Compound & Symmetry & Case & Theory & Remark & Transition level ε(1−/0) measured from the VBM [eV] \\
\hline
Rb$_3$InSb$_2$ & #2 & vacancy on the Rb sublattice ($\mathrm{V_{Rb}}$) & ML-r²SCAN+rVV10 with HSE06 band edges & further charges may be stable & 0.3 \\
ZnSb23Te43As7 & Cm & Te on Sb's site & ML-r²SCAN+rVV10 with HSE06 band edges & further charges may be stable & 0.4 \\